These calculated values have been blurred a little, so none is exact

Hf_Si-C_Si in α-quartz silicon dioxide [#154] was studied in approximate HSE (remark: C_Si–Hf_Si can rearrange into a lower defect), where its binding energy for Fermi level at the valence band maximum (positive = bound) equals 0.8 eV.
Li_Zn-F_O in wurtzite zinc(II) oxide was studied in approximate HSE (remark: a level of Li_Zn(0) may be missing; Li_Zn probably holds its hole too weakly here), where its binding energy for neutral pair from neutral constituents (positive = bound) equals 2.99 eV.
Within approximate HSE, a vacancy of C next to a vacancy of C in C [Fd-3m] is found to have a binding energy for V_C⁰ + V_C⁺ ⇌ (V_C–V_C)⁺ (positive = bound) of 4.28 eV.
Within approximate HSE, C on As's site next to Si on As's site in zinc-blende GaAs [F-43m] is found to have a binding energy for C_As⁻ + Si_As⁻ ⇌ (C_As–Si_As)²⁻ (positive = bound) of -0.49 eV.
Within approximate HSE, B_Si-B_Ge in zinc blende Si0.5Ge0.5 (an ordered alloy) (remark: B_Si(-1) can rearrange into a lower defect) is found to have a binding energy for Fermi level at the valence band maximum (positive = bound) of -0.86 eV.
V_B-C_N in h-boron nitride [#194] was studied in approximate HSE (remark: C_N–v_B(0) can rearrange into a lower defect; C_N–v_B can rearrange into a lower defect; v_B can rearrange into a lower defect), where its binding energy for neutral pair from neutral constituents (positive = bound) equals 2.24 eV.
Within approximate HSE, Ti_Zr-Ca_Zr in monoclinic zirconium oxide [#14] is found to have a binding energy for Ca_Zr²⁻ + Ti_Zr⁻ ⇌ (Ca_Zr–Ti_Zr)³⁻ (positive = bound) of -0.35 eV.
Cu_i-In_Hf in monoclinic hafnium dioxide [#14] was studied in approximate HSE, where its binding energy for In_Hf⁻ + Cu_i⁺ ⇌ (In_Hf–Cu_i)⁰ (positive = bound) equals 0.64 eV.
Within approximate HSE, V_Si-Hf_Si in β-silicon nitride [#176] (remark: the host may rearrange around Hf_Si–v_Si(-2); Hf_Si–v_Si can rearrange into a lower defect; v_Si can rearrange into a lower defect) is found to have a binding energy for Hf_Si⁰ + V_Si²⁻ ⇌ (Hf_Si–V_Si)²⁻ (positive = bound) of 1.32 eV.
Within approximate HSE, N on Si's site next to interstitial O in diamond cubic Si [Fd-3m] is found to have a binding energy for N_Si⁻ + O_i⁰ ⇌ (N_Si–O_i)⁻ (positive = bound) of 1.03 eV.
Y_Zr-Ti_Hf in monoclinic ordered Hf0.5Zr0.5O2 [#7] (an ordered alloy) was studied in approximate HSE (remark: the host may rearrange around Ti_Hf–Y_Zr(+1)), where its binding energy for Ti_Hf⁺ + Y_Zr⁰ ⇌ (Ti_Hf–Y_Zr)⁺ (positive = bound) equals 0.17 eV.
V_Zn-W_In in monoclinic InGaZnO4 (IGZO) [#10] (an ordered alloy) was studied in approximate HSE (remark: W_In(+3) may not be converged), where its binding energy for W_In³⁺ + V_Zn⁻ ⇌ (W_In–V_Zn)²⁺ (positive = bound) equals 1.83 eV.
Within approximate HSE, Ge on La's site next to Ge on La's site in hexagonal La2O3 [P-3m1] (remark: the host may rearrange around Ge_La–Ge_La(+3)) is found to have a binding energy for Ge_La⁺ + Ge_La⁺ + h⁺ ⇌ (Ge_La–Ge_La)³⁺ (positive = bound) of 0.2 eV.
Within approximate HSE, Li on Ga's site next to Li on Ga's site in β-Ga2O3 [C2/m] is found to have a binding energy for neutral pair from neutral constituents (positive = bound) of 1.74 eV.
Within approximate HSE, Ge on Si's site next to interstitial H in 4H-SiC [P63mc] is found to have a binding energy for Ge_Si⁰ + H_i⁻ ⇌ (Ge_Si–H_i)⁻ (positive = bound) of 0.06 eV.
Within approximate HSE, O on N's site next to interstitial N in wurtzite GaN [P63mc] (remark: the host may rearrange around O_N–N_i(+1)) is found to have a binding energy for O_N⁺ + N_i⁰ ⇌ (O_N–N_i)⁺ (positive = bound) of -0.13 eV.
V_La-N_O in rhombohedral perovskite lanthanum aluminum oxide was studied in approximate HSE, where its binding energy for N_O³⁺ + V_La⁰ ⇌ (N_O–V_La)³⁺ (positive = bound) equals 3.9 eV.
Si on Al's site next to interstitial H in theta-Al2O3 [C2/m] was studied in approximate HSE, where its binding energy for Fermi level in the middle of the gap (positive = bound) equals -0.37 eV.
Ti_Mo-P_S in molybdenite (molybdenum(IV) sulfide) [#194] was studied in approximate HSE, where its binding energy for neutral pair from neutral constituents (positive = bound) equals -0.19 eV.
Within approximate HSE, Sn_In-Mg_In in bixbyite indium sesquioxide [#206] is found to have a binding energy for Mg_In⁰ + Sn_In⁺ ⇌ (Mg_In–Sn_In)⁺ (positive = bound) of -0.07 eV.
V_Al-Mg_Al in wurtzite aluminum nitride [#186] was studied in approximate HSE (remark: Mg_Al–v_Al can rearrange into a lower defect; v_Al can rearrange into a lower defect), where its binding energy for neutral pair from neutral constituents (positive = bound) equals 0.86 eV.
Within approximate HSE, V_Zn-In_Zn in zinc blende ZnSe is found to have a binding energy for neutral pair from neutral constituents (positive = bound) of 2.2 eV.
Within approximate HSE, Li on Mg's site next to Sc on Mg's site in MgO [Fm-3m] is found to have a binding energy for Li_Mg⁰ + Sc_Mg⁺ ⇌ (Li_Mg–Sc_Mg)⁺ (positive = bound) of 0.14 eV.
Within approximate HSE, V_O-Al_Ge in α-quartz germanium oxide [#152] (remark: a lower state of Al_Ge–v_O(+2) may be missing) is found to have a binding energy for Fermi level at the host's own trapped hole's level (positive = bound) of 0.24 eV.
Within approximate HSE, V_Sc-V_O in C-type scandium(III) oxide is found to have a binding energy for V_O²⁺ + V_Sc³⁻ ⇌ (V_O–V_Sc)⁻ (positive = bound) of 2.26 eV.
Within approximate HSE, H_i-V_Hf in zircon-type hafnium orthosilicate is found to have a binding energy for V_Hf²⁻ + H_i⁺ ⇌ (V_Hf–H_i)⁻ (positive = bound) of 2.79 eV.
Within approximate HSE, V_Ga-Sn_In in CuAu-type In0.5Ga0.5As (an ordered alloy) (remark: Sn_In–v_Ga can rearrange into a lower defect; v_Ga can rearrange into a lower defect) is found to have a binding energy for Sn_In⁺ + V_Ga³⁻ ⇌ (Sn_In–V_Ga)²⁻ (positive = bound) of 0.51 eV.